Machine-learning estimates, not calculations

Compound & Space group & Case & Functional & Remark & Result \\
\hline
zircon-type hafnium silicate & I41/amd, no. 141 & tantalum hopping between interstitial positions, neutral charge state & estimated r²SCAN & - & migration barrier 0.73 eV \\
rhombohedral LaAlO3 & R-3c & Nb on La's site next to interstitial O & ML-predicted HSE & shallow levels aren't counted & Ec − ε(-1/-2) 0.92 eV \\
β-silicon nitride & - & complex of potassium in an interstitial position and a niobium-for-silicon substitution & estimated HSE & shallow levels aren't counted & ε(+1/0) − Ev 3.35 eV \\
boron nitride & F-43m, no. 216 & complex of a titanium-for-boron substitution and a niobium-for-boron substitution & estimated HSE & - & E_bind (Fermi level in the middle of the gap, energy cost of separating the pair) 0.27 eV \\
SnO2 & P42/mnm & Fe migration by the interstitial mechanism, rutile, charge +2 & ML-estimated r²SCAN & - & migration barrier 0.76 eV \\
cubic yttrium oxide & Ia-3, no. 206 & complex of nitrogen in an interstitial position and a magnesium-for-yttrium substitution & surrogate HSE & - & E_bind (Mg_Y′ + N_i^{×} -> (Mg_Y–N_i)′, energy cost of separating the pair) 0.55 eV \\
diamond-cubic germanium & Fd-3m, no. 227 & complex of manganese in an interstitial position and copper in an interstitial position & ML-predicted HSE & - & E_bind (Cu_i^{•} + Mn_i^{×} -> (Cu_i–Mn_i)^{•}, energy cost of separating the pair) 0.39 eV \\
C & Fd-3m & P on C's site next to interstitial O & ML-estimated HSE & shallow levels aren't counted & ε(+1/-1) − Ev 2.57 eV \\
alpha-alumina & R-3c, no. 167 & complex of lithium in an interstitial position and a chlorine-for-oxygen substitution & ML-estimated HSE & - & E_bind (Fermi level at the conduction band minimum, energy cost of separating the pair) 0.7 eV \\
3C-silicon carbide & F-43m, no. 216 & fluorine hopping between interstitial positions, 1+ charge state & ML-estimated r²SCAN & - & migration barrier 2.4 eV \\
zincblende zinc sulfide & F-43m, no. 216 & complex of potassium in an interstitial position and a chlorine-for-sulfur substitution & ML-estimated HSE & - & E_bind (Cl_S^{•} + K_i^{•} -> (Cl_S–K_i)^{••}, energy cost of separating the pair) -0.36 eV \\
zincblende indium phosphide & - & complex of a tantalum-for-indium substitution and an aluminum-for-indium substitution & surrogate HSE & - & E_bind (Al_In^{×} + Ta_In^{×} -> (Al_In–Ta_In)^{×}, energy cost of separating the pair) -0.02 eV \\
c-silicon & - & complex of nickel in an interstitial position and a substitutional palladium atom & ML-predicted HSE & shallow levels aren't counted & ε(+1/0) − Ev 0.27 eV \\
tetragonal strontium titanate & I4/mcm, no. 140 & rhenium hopping between interstitial positions, 2+ charge state & estimated HSE & - & migration barrier 2.14 eV \\
zinc-blende GaP & F-43m & Cd on Ga's site next to interstitial O & ML-estimated HSE & - & E_bind (neutral pair from neutral constituents, energy cost of separating the pair) -0.04 eV \\
wurtzite AlN & P63mc & Na on Al's site next to Zn on Al's site & ML-HSE & shallow levels aren't counted & Ec − ε(0/-1) 4.57 eV \\